ML estimates for real and hypothetical materials (not calculations):

Within ML-HSE06 + SOC, In0.0625Ga0.9375As0.9375P0.0625/In0.5Ga0.5As0.0625P0.9375 on In0.8125Ga0.1875P(001) (remark: this method failed a lab check) is found to have an electron barrier from the first layer into the second of 0.26 eV.
The (101) facet of Tl₁₄In₇Bi₁₅ (Immm) was studied in an ML model of the study of adsorption in HSE06+D4 (starting from r2SCAN's structures), where its adsorption energy of OH by HSE06+D4 equals 0.06 eV.
TlMnBr₃ (P1) was studied in ML-r2SCAN+U+rVV10 and HSE06, where its static dielectric constant equals 11.6.
Within ML-r2SCAN with hybrid band edges, amorphous Ta0.7Hf0.3O2.35 on GaN (remark: a learned potential made the glass; this method failed a lab check) is found to have an electron barrier of 1.42 eV.
Within ML-r2SCAN+rVV10, amorphous La74Si26 oxide (remark: a learned potential made the glass) is found to have a Young's modulus of 78 GPa.
Within ML-r2SCAN+rVV10, amorphous W-Al-Hf-O (cation ratio W:Al:Hf = 61:33:6) (remark: a learned potential made the glass) is found to have a formation energy of -2.54 eV/atom.
Within ML-r2SCAN with HSE06 band edges, V3Ir on InGaP2(110) (remark: this method failed a lab check) is found to have an electron barrier of 0.80 eV.
BaPd₃Si₄O₁₂ (P2/c) was studied in ML-r2SCAN, where its formation energy equals -2.27 eV per atom.
Within ML-r2SCAN, the (100) facet of CaAl₆In₂CuTe₁₂As (I4̄) (from the bulk band edges) is found to have an ionization energy of 5.42 eV.
the YPd₃/InAs (001) metal-semiconductor junction was studied in ML-r2SCAN, where its interface energy equals 0.33 J/m².
Within ML-r2SCAN, W₃Zr/amorphous SiO₂ (remark: a learned potential made the glass) is found to have a unrelaxed work of separation of 2.41 J/m².
Within ML-r2SCAN, ScMg2Zn9 (R-3m) is found to have a formation energy of -0.18 eV per atom.
Na₃Pt₉B₅ (Cmcm) was studied in ML-r2SCAN, where its shear modulus equals 52 GPa.
Within ML-r2SCAN+U and HSE06, Li₂Ni₃(PO₄)₂(OH)₂ (C2/m) is found to have an electronic permittivity of 2.95.
Within ML-r2SCAN, SrCaNF (P2₁/m) is found to have a static dielectric constant of 15.7.
Within an ML model of a dielectric-dependent hybrid + SOC, the junction between AgTaO₃ and KTaO₃, strained to BiAl₀.₂₅Sc₀.₇₅O₃ (001) (remark: this method failed a lab check) is found to have an electron barrier from the first layer into the second of -0.17 eV.